Approximate values from a learned model for known or invented materials.

ML-r2SCAN meta-GGA predicts that YZr4TaBRu6 (P3) has a rms Fermi velocity of 4.33 ×10⁵ m/s.

ML-r2SCAN meta-GGA gives orthorhombic Zr3BP (Immm) a rms Fermi velocity of 3.40 ×10⁵ m/s.

ML-r2SCAN+rVV10 gives monoclinic Pd2NbS6 (C2/m) a rms Fermi velocity of 2.98 ×10⁵ m/s.

ML-r2SCAN meta-GGA gives tetragonal Y5Mg9In6Fe4Ag6 (P4/mmm) a rms Fermi velocity of 3.15 ×10⁵ m/s.